Estimates, from a fitted model

Columns: ML-estimated Debye temperature [K]; ML-estimated bulk modulus B [GPa]; ML-estimated average atomic volume [Å³]
GdAs2Rh2 | 283 126 17.46
Sn0.95Ge0.05 | 203 48.9 29.4
CaAlRe | 283 98 20.2
NbTaTiVHf | 224 132 18.09
NdTlGe4 | 212 65 22.0
NbSi2Zn2 | 457 128 15.13
MgZn2-type YRu2 | 264 173 17.72
Pnma NbSbPt | 222 160 19.11